Output of a DFT surrogate.

- Cr(110) in contact with LaGaO₃(120): ML-r²SCAN+rVV10 with HSE06 band edges n-type SBH 1.78 eV
- VRu (Pm3̄m, No. 221), neutral point defect Va(Ru), Ru-rich limit: ML-r²SCAN formation energy E_f 1.51 eV